These calculated values have been blurred a little, so none is exact

We ran approximate r²SCAN on interstitial fluorine diffusion in rutile GeO$_2$ (+1 charge state) and found that its migration energy (E$_m$) parallel to [1 $\bar{1}$ 0] is 1.56 eV.
We ran approximate HSE on diffusion of oxygen-site nitrogen via oxygen vacancies in β-Ga$_2$O$_3$ (+1 charge state) and found that its migration energy (E$_m$) parallel to [0 1 0] is 2.41 eV.
When interstitial chlorine diffusion in zincblende BAs (-1 charge state) is calculated with approximate HSE, the E$_{mig}$ for 3D diffusion is 1.65 eV.
We ran approximate HSE on interstitial sodium diffusion in GaSb (+1 charge state) and found that its E$_{mig}$ for 3D diffusion is 0.92 eV.
We ran approximate r²SCAN on Co migration by the interstitial mechanism in CaF2 in Fm-3m (fluorite-type, charge +2, unpaired electrons: 3) (remark: By the program's test, r2SCAN's top is a crossing of two electronic states, and not a smooth saddle) and found that its E$_{mig}$ for 3D diffusion is 2.51 eV.
When Ag migration by the interstitial mechanism in SrTiO3 in I4/mcm (tetragonal, charge +1) is calculated with approximate HSE, the E$_{mig}$ for 3D diffusion is 1.64 eV.
We ran approximate r²SCAN on interstitial iron diffusion in bixbyite Y$_2$O$_3$ (+3 charge state, unpaired electrons: 5) and found that its E$_{mig}$ for 3D diffusion is 0.79 eV.
When diffusion of titanium-site aluminum via titanium vacancies in anatase TiO$_2$ (-5 charge state) is calculated with approximate HSE (remark: The guest and the vacancy have formal charges of one sign, so they may repel, and be kept together only by the definition), the energy barrier for migration within the (1 0 $\bar{1}$) plane is 2.42 eV.
We ran approximate r²SCAN on Mg migration by the vacancy mechanism in Au in Fm-3m (fcc, on Au's site, paired with a vacancy of Au) and found that its E$_{mig}$ for 3D diffusion is 0.39 eV.
When interstitial tantalum diffusion in orthorhombic YF$_3$ (+2 charge state, unpaired electrons: 1) is calculated with approximate r²SCAN, the migration energy (E$_m$) parallel to [0 1 0] is 1.18 eV.
When interstitial hydrogen diffusion in diamond-cubic C (+1 charge state) is calculated with approximate HSE, the E$_{mig}$ for 3D diffusion is 0.49 eV.
We ran approximate r²SCAN on interstitial calcium diffusion in θ-Al$_2$O$_3$ (+2 charge state) and found that its migration energy (E$_m$) parallel to [0 1 0] is 1.04 eV.
We ran approximate r²SCAN on diffusion of niobium-site gold via niobium vacancies in Nb and found that its E$_{mig}$ for 3D diffusion is 0.79 eV.
We ran approximate r²SCAN on Br migration by the interstitial mechanism in GaP in F-43m (zinc-blende, charge -1) (remark: The lowest form's or the saddle's largest moves, in the smaller cell and then in HSE06, add up to over 0.8 Å, so HSE06's value is less sure) and found that its E$_{mig}$ for 3D diffusion is 1.01 eV.
When interstitial lithium diffusion in 3C-SiC (+1 charge state) is calculated with approximate HSE, the E$_{mig}$ for 3D diffusion is 1.99 eV.
We ran approximate r²SCAN on He migration by the interstitial mechanism in Cu in Fm-3m (fcc) and found that its E$_{mig}$ for 3D diffusion is 0 eV.
We ran approximate r²SCAN on interstitial boron diffusion in ordered zincblende Si$_{0.5}$Ge$_{0.5}$ (+1 charge state) and found that its E$_{mig}$ for 3D diffusion is 0.44 eV.
We ran approximate r²SCAN on K migration by the interstitial mechanism in HfSiO4 in I41/amd (zircon-type, charge +1) and found that its migration energy (E$_m$) parallel to [0 0 1] is 0.34 eV.
We ran approximate r²SCAN on interstitial boron diffusion in GaAs (-1 charge state) and found that its E$_{mig}$ for 3D diffusion is 1 eV.
When interstitial hydrogen diffusion in AlN (+1 charge state) is calculated with approximate HSE, the energy barrier for migration within the (0 0 1) plane is 1.23 eV.
We ran approximate r²SCAN on interstitial hydrogen diffusion in TiN and found that its E$_{mig}$ for 3D diffusion is 0.51 eV.
We ran approximate r²SCAN on interstitial tin diffusion in hexagonal La$_2$O$_3$ (+4 charge state) and found that its energy barrier for migration within the (0 0 1) plane is 1.45 eV.
We ran approximate r²SCAN on diffusion of tantalum-site tin via tantalum vacancies in bcc Ta and found that its E$_{mig}$ for 3D diffusion is 0.9 eV.
When diffusion of silver-site indium via silver vacancies in Ag is calculated with approximate r²SCAN, the E$_{mig}$ for 3D diffusion is 0.72 eV.
We ran approximate r²SCAN on interstitial tungsten diffusion in monoclinic HfO$_2$ (+2 charge state) (remark: The program warned of excitonic_instability at the lowest form or on the highest hop, so an electronic state may not be the lowest; At the highest saddle the closed shell isn't the lowest electronic state; If the spin changes on the way, to 2 unpaired electrons, the barrier in r2SCAN could be as low as 2.65 eV; If the spin changes on the way, to 2 unpaired electrons, the barrier in HSE06 could be as low as 2.78 eV) and found that its migration energy (E$_m$) parallel to [1 0 1] is 3.13 eV.
We ran approximate HSE on interstitial antimony diffusion in InP (+3 charge state) and found that its E$_{mig}$ for 3D diffusion is 0.65 eV.
When diffusion of tungsten-site palladium via tungsten vacancies in W is calculated with approximate r²SCAN, the E$_{mig}$ for 3D diffusion is 1.88 eV.
When interstitial carbon diffusion in zircon-type ZrSiO$_4$ (+4 charge state) is calculated with approximate r²SCAN, the migration energy (E$_m$) parallel to [0 0 1] is 2.37 eV.
We ran approximate HSE on interstitial ruthenium diffusion in monoclinic ZrO$_2$ (+4 charge state, unpaired electrons: 2) and found that its migration energy (E$_m$) parallel to [1 0 1] is 2.64 eV.
We ran approximate r²SCAN on interstitial copper diffusion in bixbyite In$_2$O$_3$ (+2 charge state, unpaired electrons: 1) and found that its E$_{mig}$ for 3D diffusion is 0.62 eV.
We ran approximate r²SCAN on diffusion of cobalt-site rhenium via cobalt vacancies in hcp Co and found that its E$_{mig}$ for 3D diffusion is 1.21 eV.